Estimated by a model fitted to DFT

compound & symmetry & system & functional & remark & result \\
\hline
monoclinic HfO2 & P21/c & Fe on Hf's site next to P on Hf's site & ML-predicted HSE06 & shallow levels aren't counted & transition level below conduction band (0/-1) 2.69 eV \\
wurtzite AlN & P63mc & Fe on Al's site next to Sc on Al's site & surrogate HSE06 & - & binding energy (positive if they attract) (Fe_Al(+1) + Sc_Al(0) → Fe_Al–Sc_Al(+1)) 0.12 eV \\
monoclinic ZrO2 & - & F in place of one O atom next to S substituting for O & estimated HSE06 & shallow levels aren't counted & position of the 0/-1 level above the VBM 5.12 eV \\
wurtzite GaN & - & Li at a Ga site next to Zr substituting for Ga & estimated HSE06 & shallow levels aren't counted & 0/-1 charge-state transition energy above the VBM 0.72 eV \\
bulk hexagonal BN & - & nearest-neighbor pair of an extra, interstitial fluorine atom and an Al_B substitution & ML-predicted HSE06 & - & binding energy associated with Al_B(0) + F_i(-1) → Al_B–F_i(-1) 1.09 eV \\
germanium & - & O_Ge-Cl_i complex & ML-estimated HSE06 & - & binding energy (positive if they attract) (O_Ge(0) + Cl_i(0) → O_Ge–Cl_i(0)) 2 eV \\
HfZrO4 & Pc & nearest-neighbour pair of the N_i defect and F occupying one O site, an ordered alloy & ML-predicted HSE06 & - & binding energy when E_F lies at the conduction band's bottom 0.95 eV \\
cubic ZnS & - & Cl on S's site next to W on Zn's site & ML-HSE06 & shallow levels aren't counted & +2/+1 ionization level above the VBM 1.41 eV \\